Estimates, from a fitted model

Columns: ML-estimated bulk modulus B [gigapascals]; ML-estimated thermal expansion coefficient [10⁻⁶/K]; ML-estimated Debye temperature [K]
NiC2 = 224, 9, 635
Rb3Y(LuO3)2 = 91, 12, 353
La4SiO8 = 125, 9, 391
HgO0.09Se0.91 = 57, 7.4, 141
YAlTe3 = 26.0, 13, 178
Zr3In0.94Al0.06 = 96, 9, 302
Rb0.8Na0.2H = 12.0, 33, 213
Be0.03Cd0.97Se = 54, 4.4, 184
ScCr2 = 129, 9, 419
Zn0.2Ca0.8O = 122, 13, 562
Dy0.4Ho0.6MnO3 = 165, 9, 443
CdZrF6 = 21.6, 8, 257
Cu3Mo3N = 244, 10, 411
AgTeO4 = 83, 12, 301
Sr3Cu2Mn2O5S2 = 94, 13, 348
NiSb2Se4 (P42/mbc, tetragonal) = 35.0, 15, 173
Mg3Ga2Si3O12 = 163, 7.1, 696
P4H4BrNO6 = 18.3, 25, 275
GdO2 = 160, 11, 402
TiGeTl4 (P6/mmm, hexagonal) = 48.8, 21, 136
platinum(IV) bromide = 16.3, 29, 126
Ca2B3 = 89, 11, 630
SrHfCl6 = 18.8, 20, 174
Zn0.96Mn0.04Se = 64, 7.5, 268
Na3In3Fe2Cl16 = 19.1, 25, 192
YbY2 (Fd-3m, cubic) = 29.0, 14, 167
SrLiIn2 (Cmcm, orthorhombic) = 36.5, 23, 220
ZrScZn = 84, 11, 315
Ti0.42Zr0.58Te2 = 28.8, 15, 186
Sr(GaGe)2 = 59, 15, 301
Zn2AlTaN4 = 163, 5.5, 469
Fe2.698Mg0.142O4 = 199, 10, 569